Estimated by a model fitted to DFT

## P212121 BaGeO3(001) on P21/c ZrO2(110)
estimated r2SCAN+rVV10 results
work of separation: 1.3 J/m²

## I-4 Ni3P(110) on R-3c Ti2O3(0001)
estimated r2SCAN+rVV10 results
work of separation: 2.1 J/m²

## film of Immm CsS(101) on Ama2 Sr$_2$SnS$_4$(010)
estimated r2SCAN+rVV10 results
work of separation: 0.7 J/m²

## film of Fm$\bar{3}$m Cu(100) on P6/mmm AlB$_2$(10$\bar{1}$1)
estimated r2SCAN+rVV10 results
work of separation: 2.9 J/m²

## film of Cmcm V$_2$B$_3$(010) on P$\bar{4}$3n Ag$_3$PO$_4$(100)
estimated r2SCAN+rVV10 results
remark: this method failed a lab check: work of separation
work of separation: 3.2 J/m²

## film of Cmce CoGe$_2$(110) on Fm$\bar{3}$m NaCl(110)
estimated r2SCAN+rVV10 results
remark: this method failed a lab check: work of separation
work of separation: 0.6 J/m²

## film of P6/mmm SrPd$_5$(11$\bar{2}$1) on P6$_3$/m Nb$_3$S$_4$(10$\bar{1}$0)
estimated r2SCAN+rVV10 results
work of separation: 2 J/m²

## Pm-3m CoAl(100) on I4/mmm In(101)
estimated r2SCAN+rVV10 results
work of separation: 3.9 J/m²

## I4/mcm Hf2Ge(112) on R-3m Ca2Pt3O8(0001)
estimated r2SCAN+rVV10 results
remark: this method failed a lab check: work of separation
work of separation: 4.1 J/m²

## film of Fm$\bar{3}$m HoS(100) on I4$_1$/a CaZnF$_4$(101)
estimated r2SCAN+rVV10 results
remark: this method failed a lab check: work of separation
work of separation: 1.4 J/m²

## film of I$\bar{4}$2m Cu$_2$CdGeTe$_4$(001) on I4/mmm Ca$_4$P$_2$O(001)
estimated r2SCAN+rVV10 results
work of separation: 0.9 J/m²

## NiAl(110) on a TiAl-ended Ti$_3$AlC(111) substrate
estimated r2SCAN+rVV10 results
remark: this method has passed no lab check, and failed one on pairs that react
work of separation: 3.7 J/m²

## Pm-3m NbRh3(100) on P-3m1 SiTe2(0001)
estimated r2SCAN+rVV10 results
work of separation: 2.8 J/m²

## TiN(001) on a V-ended V$_3$Si(111) substrate
estimated r2SCAN+rVV10 results
remark: this method has passed no lab check, and failed one on pairs that react
work of separation: 3 J/m²

## Pm-3m LaMg(100) on C2/m CuAl(001)
estimated r2SCAN+rVV10 results
work of separation: 2.7 J/m²

## film of P2$_1$2$_1$2$_1$ BaSiO$_3$(001) on P4/nmm BaHCl(101)
estimated r2SCAN+rVV10 results
work of separation: 0.5 J/m²